Estimates, from a fitted model

# ML-estimated highest phonon frequency [cm⁻¹]; ML-estimated Debye temperature [K]
BiSBr0.82Cl0.18 is 300 153
Mn3O2 is 506 449
CsTi3NbO9 is 933 435
orthorhombic CaIr0.6Rh0.4O3 (Cmcm) is 688 411
BaGeBH is 1793 339
La2S7Sn2 is 349 287
PSe4Y is 466 204
Zn0.15Mg0.85Te2 is 238 224
trigonal B2K2Pt (P-3m1) is 1270 241
PtSi2 is 398 361
ZnTi2(VO5)2 is 945 505
HfMg2N4Sn is 681 539
B4Pr2S12Sr3 is 831 285
hexagonal HfO9Si3Sr (P-6c2) is 1102 513
Cl2Sc is 329 257
CrLiO13Si4Sm2 is 1090 534
Cs3I9Ni2 is 214 105
Ga3LiN4Sr is 776 500
ordered Ba0.5Sr0.5WO4 is 924 289
O31Ta10Y4 is 917 466
Tl3SbO3 is 567 136
In3Li9Na2O13W is 728 479
CuGa2Nb4O14 is 898 494
CaV0.38W0.62O3 is 779 482
AlN3Sr3 is 694 361
Mg2As1.7P0.3O7 is 1096 545
BNO3 is 1918 324
BeHg2Se3 is 517 186
C2Cl10La5Rb is 564 217
O4SeW is 936 268
La4S26W7 is 491 211
BrO is 718 139